Neural-network predictions (not first-principles results).

| Crystal | Symmetry | System | Theory | Remark | Result |
|---|---|---|---|---|---|
| tetragonal CaGeP2 | I-42d, #122 | P interstitial (P_i) | ML-HSE06 | further charges may be stable | transition level ε(+/0) measured from the VBM 0.69 eV |
| Cu3Se2 on AlN(000-1) | - | - | ML-r2SCAN with HSE06 band edges | this method failed a lab check | Schottky barrier height for electrons 3.88 eV |
| non-crystalline SiAlYON (25.6 at.% Si, 9 at.% Al, 3 at.% Y, 48.7 at.% O and 13.7 at.% N) | - | - | ML-r²SCAN | a learned potential made the glass | ΔE_form -2.55 eV per atom |
| monoclinic CoTiTe4 | P2/m, #10 | - | ML-r2SCAN+rVV10 | - | estimated bandgap energy 0.00 eV |